Rough figures, taken from calculations and perturbed at random.

For reference, the approximate r²SCAN+rVV10 with HSE06 band edges hole barrier from the lower sheet into the upper for phosphorene/PtSeTe bilayer (remark: this method failed a lab check: barrier for holes) is 0.2 eV.
The approximate r²SCAN+rVV10 with HSE06 band edges functional places the hole barrier from the lower sheet into the upper for GaSe/ZrNBr bilayer (remark: this method failed a lab check: barrier for holes) at about -0.58 eV.
Density functional theory with approximate r²SCAN+rVV10 with HSE06 band edges puts the hole barrier from the lower sheet into the upper for GeBi₂Te₄/Sb₂Te₂Se bilayer (remark: this method failed a lab check: barrier for holes) at -0.22 eV.
Note that the approximate r²SCAN+rVV10 with HSE06 band edges hole barrier from the lower sheet into the upper for WTe2 on HfSeS (remark: unreliable, as it has next to no gap; this method failed a lab check: barrier for holes) is about -1.59 eV.
Property: hole barrier from the lower sheet into the upper; system: LaOCl on BiClTe (remark: this method failed a lab check: barrier for holes); approximate r²SCAN+rVV10 with HSE06 band edges value: about 2.32 eV.
Note on ZrNBr on PtSSe (remark: this method failed a lab check: barrier for holes): hole barrier from the lower sheet into the upper with approximate r²SCAN+rVV10 with HSE06 band edges is about 0.85 eV.
The approximate r²SCAN+rVV10 with HSE06 band edges value of the hole barrier from the lower sheet into the upper for SnS on MoSSe (remark: this method failed a lab check: barrier for holes) is -0.29 eV.
Estimated hole barrier from the lower sheet into the upper for Cu2WS4 on GaS (remark: this method failed a lab check: barrier for holes) (approximate r²SCAN+rVV10 with HSE06 band edges): -0.53 eV.
